Machine-learning estimates for real and hypothetical materials (not calculations):

Task: estimate the ML-r2SCAN+rVV10 result for monoclinic In2AlRb3K6P6 in C2/c.
Answer: average lattice thermal conductivity κL at 300 K without isotope scattering (Boltzmann transport equation, r2SCAN) 0.55 W/m-K

Q: What does ML-HSE06 give for monoclinic Au2SiS3 in Cc?
A: The electronic dielectric constant is 6.19.

Q: What does ML-HSE06 give for substitutional strontium on the hydrogen site in hexagonal ScWO6H3 in P63 (remark: further charges may be stable)?
A: The donor level (+/0) above Ev is 4.00 eV.

Q: What does ML-r2SCAN give for orthorhombic Cu10Ni2La in Fmmm?
A: The formation energy from the elements is -0.06 eV per atom.

Task: estimate the ML-DD-RSH-CAM result for Ge on Fr's site in FrRb5F6 in C2/m (remark: further charges may be stable).
Answer: acceptor level (0/-) above Ev 8.50 eV

Q: What does ML-r2SCAN+rVV10 give for the (0001) trigonal La2SiAt2 surface in P-3m1?
A: The ionisation energy is 4.81 eV.

Task: estimate the ML-r2SCAN+U result for SrCdFeGaO5 in P212121.
Answer: effective mass of electrons 0.67 m₀

Task: estimate the ML-r2SCAN+rVV10 result for P213 CoSi(100) on Pm-3m Ca3PN(110) (remark: this method failed a lab check).
Answer: work per unit area to separate the interface into two free surfaces 1.54 J m⁻²